Learned estimates of DFT results.

Calculations on amorphous B76Al24 oxynitride with 5% N with ML-r2SCAN meta-GGA (remark: a learned potential made the glass) yield a static dielectric constant of 4.33.

Calculations on amorphous Hf69N24Ba7 oxide with ML-r2SCAN meta-GGA (remark: a learned potential made the glass) yield a static dielectric constant of 17.1.